Approximate values from a learned model for real and hypothetical materials.

* MgS0.9375Te0.0625/ZnSe on InP(001): ML-HSE06+SOC (remark: this method failed a lab check) conduction band offset (second layer relative to the first layer) -0.66 eV
* CrVO2(OH)2 in P21/c, (10-1) surface: ML-r2SCAN ionisation energy 3.74 eV
* Ti–Ga–Sb–Se–S glass (12 at.% Ti, 11 at.% Ga, 9 at.% Sb, 48 at.% Se and 20 at.% S): ML-HSE06 (remark: a learned potential made the glass) predicted band gap (tail states excluded) 1.86 eV
* Li2AgSb in Cmcm, No. 63, (100) surface: ML-r²SCAN+rVV10 ionisation energy 3.23 eV
* Cs2CoO3 in Cmce, No. 64: ML-r²SCAN+U and HSE06 total (electronic + ionic) dielectric constant 9.3
* HfTiO4 in P2/c, (010) surface, from the bulk band edges: ML-r2SCAN ionisation energy 8.14 eV
* Y7Rh2S2 in Imm2: ML-r2SCAN E_form -1.16 eV atom⁻¹
* Ga0.375In0.625P–GaAs heterointerface on a (110) Ge substrate: ML-HSE06+SOC (remark: this method failed a lab check) conduction band offset (second layer relative to the first layer) -0.07 eV